Surrogate-model predictions for real and hypothetical materials (not simulated directly).

| Compound | Theory | Work of separation without relaxation [J m⁻²] |
|---|---|---|
| single-layer α-In2Se3 (octahedral In down) supported on Sn (101) | ML-r2SCAN+rVV10 | 0.48 |
| single-layer GeS supported on Sb (0001) | ML-r2SCAN+rVV10 | 0.32 |
| single-layer α-In2Se3 (tetrahedral In down) supported on Ru (0001) | ML-r2SCAN+rVV10 | 2.20 |
| single-layer α-In2Se3 (tetrahedral In down) supported on Fe (110) | ML-r2SCAN+rVV10 | 3.77 |